nickel ditelluride (0001) [P-3m1]/potassium sulfide (111) [Fm-3m] interface by ML-r2SCAN+rVV10 with HSE06 band edges (remark: this method failed a lab check) => n-type Schottky barrier 2.71 eV
Im-3m Ta(110) on Pm-3m BaZrO3(100), fit 2 by ML-r2SCAN+rVV10 with HSE06 band edges (remark: this method failed a lab check) => n-type Schottky barrier 0.86 eV
magnesium(0001) [P6₃/mmc]/InGaO₃(0001) [P6₃/mmc] interface by ML-r2SCAN+rVV10 with HSE06 band edges (remark: this method failed a lab check) => n-type Schottky barrier -0.53 eV
tungsten(110) [Pm-3n]/copper aluminum diselenide (110) [I-42d] interface by ML-r2SCAN+rVV10 with HSE06 band edges (remark: this method failed a lab check) => n-type Schottky barrier 1.01 eV
I4/mmm TiGa3(101) on P-4m2 InGaP2(100) [zincblende (110)] by ML-r2SCAN+rVV10 with HSE06 band edges (remark: this method failed a lab check) => n-type Schottky barrier 0.86 eV
tantalum(110) [Im-3m]/ScNiSb(110) [F-43m] interface by ML-r2SCAN+rVV10 with HSE06 band edges (remark: this method failed a lab check) => n-type Schottky barrier 0.17 eV
aluminum diboride (10-11) [P6/mmm]/lanthanum fluoride selenide (0001) [P6₃/mmc] interface by ML-r2SCAN+rVV10 with HSE06 band edges (remark: this method failed a lab check) => n-type Schottky barrier 0.16 eV
Fm-3m Co(100) on R-3m NaInSe2(10-14) by ML-r2SCAN+rVV10 with HSE06 band edges (remark: this method failed a lab check) => n-type Schottky barrier -0.05 eV
tungsten monoboride (001) [I4₁/amd]/bismuth ferrite (11-20) [R3c] interface by ML-r2SCAN+rVV10 with HSE06 band edges (remark: this method failed a lab check) => n-type Schottky barrier 1.26 eV
Fm-3m Ag(111) on C2/c Bi2Se3O10(11-1) by ML-r2SCAN+rVV10 with HSE06 band edges (remark: this method failed a lab check) => n-type Schottky barrier 1.16 eV
TiRe(111) [Pm-3m]/Ca₃SiO(100) [Pnma] interface by ML-r2SCAN+rVV10 with HSE06 band edges (remark: this method failed a lab check) => n-type Schottky barrier 0.52 eV
I4/mmm TiAl3(001) on Fm-3m CaF2(110) by ML-r2SCAN+rVV10 with HSE06 band edges (remark: this method failed a lab check) => n-type Schottky barrier 2.41 eV
P6/mmm LaCu2(0001) on Pnma LaLuO3(100) by ML-r2SCAN+rVV10 with HSE06 band edges (remark: this method failed a lab check) => n-type Schottky barrier 2.51 eV
TiIr₃(110) [Pm-3m]/indium arsenide (110) [F-43m] interface by ML-r2SCAN+rVV10 with HSE06 band edges (remark: this method failed a lab check) => n-type Schottky barrier -0.34 eV
silver(111) [Fm-3m]/aluminum antimonide (100) [F-43m] interface by ML-r2SCAN+rVV10 with HSE06 band edges (remark: this method failed a lab check) => n-type Schottky barrier 1.08 eV
titanium(0001) [P6₃/mmc]/TlAgTe(001) [Pnma] interface by ML-r2SCAN+rVV10 with HSE06 band edges (remark: this method failed a lab check) => n-type Schottky barrier 0.29 eV
P6/mmm ZrB2(10-11) on Pnma Sn2S3(001) by ML-r2SCAN+rVV10 with HSE06 band edges (remark: this method failed a lab check) => n-type Schottky barrier 0.57 eV
P-6m2 MoC(11-20) on Cmc21 Al4CO4(110) by ML-r2SCAN+rVV10 with HSE06 band edges (remark: this method failed a lab check) => n-type Schottky barrier 2.33 eV
YCu₅(10-10) [P6/mmm]/scandium borate (10-14) [R-3c] interface by ML-r2SCAN+rVV10 with HSE06 band edges (remark: this method failed a lab check) => n-type Schottky barrier 1.29 eV
Pm-3m TiRe(100) on I4/mmm Nd2O2Te(103) by ML-r2SCAN+rVV10 with HSE06 band edges (remark: this method failed a lab check; 4f levels left out) => n-type Schottky barrier 0.73 eV
pentatitanium trisilicide (10-10) [P6₃/mcm]/bismuth scandate (010) [Cc] interface by ML-r2SCAN+rVV10 with HSE06 band edges (remark: this method failed a lab check) => n-type Schottky barrier 0.67 eV
Pm-3m LaPb3(111) on Pnnm FeP2(001) by ML-r2SCAN+rVV10 with HSE06 band edges (remark: this method failed a lab check) => n-type Schottky barrier 0.84 eV
gold(111) [Fm-3m]/AgCd₂GaS₄(010) [Pmn2₁] interface by ML-r2SCAN+rVV10 with HSE06 band edges (remark: this method failed a lab check) => n-type Schottky barrier 0.98 eV
Mo₃Ga(100) [Pm-3n]/Al₆Ge₅(11-20) [R-3c] interface by ML-r2SCAN+rVV10 with HSE06 band edges (remark: this method failed a lab check) => n-type Schottky barrier 0.66 eV
titanium aluminide (101) [P4/mmm]/silicon nitride (10-10) [P6₃/m] interface by ML-r2SCAN+rVV10 with HSE06 band edges (remark: this method failed a lab check) => n-type Schottky barrier 3.22 eV
zirconium monotelluride (11-20) [P-6m2]/gallium selenide (0001) [P6₃/mmc] interface by ML-r2SCAN+rVV10 with HSE06 band edges (remark: this method failed a lab check) => n-type Schottky barrier 0.36 eV
trinickel diselenide (10-11) [R32]/zinc tin antimonide (110) [I-42d] interface by ML-r2SCAN+rVV10 with HSE06 band edges (remark: this method failed a lab check) => n-type Schottky barrier 0.30 eV
NdHg(100) [Pm-3m]/GST124(0001) [R-3m] interface by ML-r2SCAN+rVV10 with HSE06 band edges (remark: this method failed a lab check; 4f levels left out) => n-type Schottky barrier -0.08 eV
aluminum(100) [Fm-3m]/potassium magnesium hydride (110) [Pm-3m] interface by ML-r2SCAN+rVV10 with HSE06 band edges (remark: this method failed a lab check) => n-type Schottky barrier 0.66 eV
hafnium dodecaboride (100) [Fm-3m]/germanium selenide (001) [Pnma] interface, coincidence cell 3 by ML-r2SCAN+rVV10 with HSE06 band edges (remark: this method failed a lab check) => n-type Schottky barrier 0.85 eV
hafnium ditelluride (0001) [P-3m1]/PbTi₃O₇(001) [P2₁/m] interface, coincidence cell 2 by ML-r2SCAN+rVV10 with HSE06 band edges (remark: this method failed a lab check) => n-type Schottky barrier 1.39 eV
scandium antimonide (100) [Fm-3m]/zinc tin antimonide (110) [I-42d] interface by ML-r2SCAN+rVV10 with HSE06 band edges (remark: this method failed a lab check) => n-type Schottky barrier 0.26 eV